The numbers that follow are not calculations or measurements: all are machine-learned estimates of what the specified method would give. Some random noise has been added.

The ML-estimated HSE06 result for the trap binding energy (last interstitial only, all species neutral, positive if trapped) of a dopant-vacancy complex of composition AsV in germanium with the Cr interstitial attached is 3.3 eV.
The ML-estimated HSE06 value of the total binding energy (energy released on assembling the neutral cluster from isolated neutral defects) for the SnBe3V cluster in silicon is about 5.05 eV.
Our ML-estimated HSE06 estimate of the pair dissociation energy (energy needed to split the neutral pair into isolated neutral defects) for B substituting for Si and substitutional Cl side by side in silicon is about 1.7 eV.
For the complex formed when the Ta interstitial joins a single BV defect in silicon, the attachment energy (one extra neutral interstitial joining a neutral cluster, positive if bound) expected from ML-estimated HSE06 is 4.7 eV.
For a system consisting of the Cu interstitial attached to a complex of one vacancy and one Mg on adjoining lattice sites in Ge, the ML-estimated HSE06 trapping energy (energy released when the neutral cluster binds one more neutral interstitial) is 2.5 eV.
Next is the Se-on-Si substitution paired with one Sb atom in place of a host Si atom at nearest-neighbour distance in SiGe (F-43m), where ML-estimated HSE06 puts the binding energy (drop in energy from two distant neutral defects to one neutral pair) at 1.0 eV.
For the stepwise interstitial binding energy of the defect in silicon made by adding one Sc atom in an interstitial position to a dopant-vacancy complex of composition InV (remark: all defects neutral), ML-estimated HSE06 yields 2.9 eV.
We report the ML-estimated HSE06 complex binding energy (sum of the two neutral formation energies minus that of the neutral pair) for a defect pair in Si with C at a site normally held by Si next to a single Y atom replacing Si as 1.6 eV.
Using ML-estimated HSE06, we find that the binding energy of the added interstitial for the Na interstitial held at the dopant-decorated vacancy Sn3V in Ge (Fd-3m) (remark: all defects neutral) is 0.6 eV.
With exchange and correlation described by ML-estimated HSE06, the binding energy of the added interstitial for the defect in Ge made by adding an interstitial H atom to the PV cluster (remark: all defects neutral) is 2.1 eV.
Density functional theory with ML-estimated HSE06 puts the sequential binding energy (energy with which the preformed neutral cluster holds one further neutral interstitial) for an extra B atom between lattice sites attached to a cluster of three B substituted next to a vacancy in germanium at 4.5 eV.
The predicted neutral complex binding energy for Sb on the Ge sublattice directly beside one Pt atom in an interstitial position in SiGe (F-43m), using ML-estimated HSE06, is about 0.6 eV.
The ML-estimated HSE06 neutral binding energy (referenced to the two isolated neutral defects, positive if pairing is favoured) for substitutional Fe on the Si site as a nearest neighbour of substitutional Ba in silicon is 2.2 eV.
For a system consisting of substitutional Ta on the Si site immediately neighbouring an extra Sc atom between lattice sites in SiGe (remark: all defects neutral), the ML-estimated HSE06 pair binding energy is 2.45 eV.
The ML-estimated HSE06 prediction for the neutral binding energy (referenced to the two isolated neutral defects, positive if pairing is favoured) of the nearest-neighbour configuration of an interstitial Al atom and a substitutional Sb atom in silicon is 0.2 eV.
In this work, the trap binding energy (last interstitial only, all species neutral, positive if trapped) for the defect in Ge made by adding interstitial Cr to a cluster of three B substituted next to a vacancy at the ML-estimated HSE06 level is 3.9 eV.
